Estimates for ideal, clean interfaces

compound & theory & remark & work of separation [J/m²] \\
\hline
K(110) on C-ended Ti3AlC(111) (antiperovskite structure) & ML-predicted r2SCAN+rVV10 & this method has passed no lab check, and failed one on pairs that react & 1.3 \\